ML estimates for known or invented materials.

At the ML-r2SCAN level, Rb4ZnF6 [R-3c] shows a r²SCAN bandgap excluding SOC of 5.57 eV.
At the ML-r2SCAN level, tetragonal Ga1 Ni15 Zn4 [P4/mmm] shows an optical absorption per unit volume of a small spherical particle in water between 400 and 700 nm of 18.2 μm²/μm³.
According to ML-r2SCAN, tetragonal Al8 Ga3 Sn4 [P-4m2] has an imaginary part of the dielectric constant due to interband transitions at 2 eV of 26.8.
At the ML-r²SCAN+rVV10 level, Ta4Se9I4 [P4/nmm] shows an atomization energy per atom of 4.40 eV atom⁻¹.